Rough figures, taken from calculations and perturbed at random

| Crystal | Symmetry | Case | Theory | Remark | Result |
|---|---|---|---|---|---|
| aluminum oxide | C2/m | In diffusing interstitially, θ-phase, charge state +1 | approximate r2SCAN | - | E_mig along [0 1 0] 0.88 eV |
| Y3Al5O12 | Ia-3d | In migration by the interstitial mechanism, garnet, charge +3 | approximate HSE06 | - | energy barrier for three-dimensional migration 1.46 eV |
| STO | I4/mcm | N diffusing interstitially, tetragonal, charge state +3 | approximate r2SCAN | - | migration barrier in the (0 0 1) plane 0.3 eV |
| zinc sulphide | F-43m | K diffusing interstitially, zinc-blende, charge state +1 | approximate r2SCAN | The lowest form's or the saddle's largest moves, in the smaller cell and then in HSE06, add up to over 0.8 Å, so HSE06's value is less sure | energy barrier for three-dimensional migration 0.42 eV |
| ruthenium | - | C diffusing interstitially | approximate r2SCAN | - | E_mig along [0 0 1] 1.62 eV |
| germania | P4_2/mnm | vacancy-assisted diffusion of substitutional Cl on O sites, rutile, charge state +1 | approximate HSE06 | - | energy barrier for three-dimensional migration 4.96 eV |
| silicon carbide | P6_3mc | Cr diffusing interstitially, 4H, charge state 0 | approximate r2SCAN | At the highest saddle the closed shell isn't the lowest electronic state; If the spin changes on the way, to 2 unpaired electrons, the barrier in r2SCAN in the smaller cell could be as low as 3.01 eV; If the spin changes on the way, to 4 unpaired electrons, the barrier in r2SCAN could be as low as 2.60 eV; If the spin changes on the way, to 4 unpaired electrons, the barrier in HSE06 could be as low as 2.50 eV | migration barrier in the (0 0 1) plane 3.09 eV |
| tungsten diselenide | P6_3/mmc | Ru diffusing interstitially, bulk 2H, charge state 0, unpaired electrons: 2 | approximate r2SCAN | - | migration barrier in the (0 0 1) plane 1.18 eV |
| yttrium fluoride | Pnma | Ag diffusing interstitially, orthorhombic, charge state +1 | approximate r2SCAN | - | E_mig along [0 1 0] 0.71 eV |
| Si2N2O | Cmc21 | Al migration by the interstitial mechanism, orthorhombic, charge +1 | approximate HSE06 | - | E_mig along [0 0 1] 0.89 eV |
| indium(III) oxide | Ia-3 | Fe diffusing interstitially, bixbyite, charge state +3, unpaired electrons: 5 | approximate HSE06 | - | energy barrier for three-dimensional migration 0.92 eV |
| beryllium oxide | P6_3mc | Ta diffusing interstitially, wurtzite, charge state +2, unpaired electrons: 1 | approximate r2SCAN | - | migration barrier in the (0 0 1) plane 1.79 eV |
| zinc selenide | - | Pd diffusing interstitially, charge state 0 | approximate r2SCAN | The lowest form's or the saddle's largest moves, in the smaller cell and then in HSE06, add up to over 0.8 Å, so HSE06's value is less sure | energy barrier for three-dimensional migration 0.19 eV |
| lanthana | P-3m1 | He diffusing interstitially, hexagonal, charge state 0 | approximate r2SCAN | The lowest form's or the saddle's largest moves, in the smaller cell and then in HSE06, add up to over 0.8 Å, so HSE06's value is less sure | migration barrier in the (0 0 1) plane 1.24 eV |
| aluminum arsenide | - | vacancy-assisted diffusion of substitutional Te on As sites, charge state +2 | approximate HSE06 | The guest and the vacancy have formal charges of one sign, so they may repel, and be kept together only by the definition | energy barrier for three-dimensional migration 2.42 eV |
| IGZO | P2/m | Mg diffusing interstitially, ordered crystalline, charge state +2 | approximate HSE06 | - | E_mig along [0 1 0] 0.8 eV |